Properties predicted by machine learning:

When Pb on the Ti site (PbTi) in GeO20Pb9Sr3Ti3 in P4/nmm is calculated with ML-HSE06 (remark: further charges may be stable), the (0/-) defect level above the top of the valence band is 1.0 eV.